Estimates for ideal, clean interfaces

Formula, Functional, Remark, Result
InTe(110) on top of HgCdO2(100), ML-predicted r2SCAN+rVV10, this method failed a lab check: work of separation, work of separation per unit area 0.99 J m⁻²
Ta(110) deposited on K-terminated KMgF3(001), ML-predicted r2SCAN+rVV10, this method failed a lab check: a work of adhesion's change between two substrates, interface separation energy 0.44 J m⁻²
Cs2PtCl6(100) on top of CaTe(100), ML-predicted r2SCAN+rVV10, -, work of separation per unit area 0.16 J m⁻²
MnSb(10-10) on top of LaInO3(001), ML-predicted r2SCAN+rVV10, this method failed a lab check: work of separation, work of separation per unit area 1.31 J m⁻²
InTe(110) on top of Cu2HgSiTe4(103), ML-predicted r2SCAN+rVV10, this method failed a lab check: work of separation, work of separation per unit area 0.53 J m⁻²
Ba3SnO(100) on top of ScAs(100), ML-predicted r2SCAN+rVV10, -, work of separation per unit area 1.21 J m⁻²
Cu3PSe4(010) on top of Sb2Te3(0001), ML-predicted r2SCAN+rVV10, -, work of separation per unit area 0.27 J m⁻²
CaAgP(10-10) on top of GaAs(111)A, ML-predicted r2SCAN+rVV10, -, work of separation per unit area 1.62 J m⁻²